Approximate values from a learned model for real and hypothetical materials (not simulated directly)

crystal	space group	theory	result
Tm4BrCl7F6	C2/m	ML-r2SCAN+rVV10 shifted to the HSE06 gap	Abbe number 34.2
monoclinic Na₃LaAc₂S₆	C2/m, No. 12	ML-r2SCAN+rVV10 shifted to the HSE06 gap	onset of direct absorption at 1 per μm 3.88 eV
monoclinic Sr₂Y₂Mg₇Si₃O₁₈	P2₁/m, No. 11	ML-DFT (PBEsol)	predicted least direct gap 4.52 eV
monoclinic Ba₂Ra₆Hf₆S₅O₁₅	P2₁, No. 4	ML-r2SCAN meta-GGA	transverse sound speed 2.61 km/s
Mo(110)/CuAlO₂(011̄2)	-	ML-r2SCAN+rVV10	spacing 1.85 Å
orthorhombic ScAgGa₂	Pnma, No. 62	ML-r2SCAN meta-GGA	bulk over shear modulus 1.74
tetragonal Ba₂Pt₃GaSi₄	P4̄m2, No. 115	ML-r2SCAN meta-GGA	hydrostatic bulk modulus 102 GPa
hexagonal Sc₆PtAs₂	P6̄2m, No. 189	ML-r2SCAN meta-GGA	interband ε2 (2 eV) 12.7
tetragonal UPd₂Rh	P4/mmm, No. 123	ML-DFT (PBEsol)	states at Fermi level 1.00 per eV per atom
monoclinic Sr₃MgGe₃	C2/m, No. 12	ML-r2SCAN meta-GGA	formation energy with spin-orbit coupling -0.67 eV/atom
tetragonal Sc₄PSe₂Te	I4̄, No. 82	ML-r2SCAN meta-GGA	reflectance (450 nm) 25.2 %
monoclinic Nd₃Mn₂Ni₃W₆Au₃O₂₆	P2₁/m, No. 11	ML-r2SCAN+U	elastic constant (C44) 43.7 GPa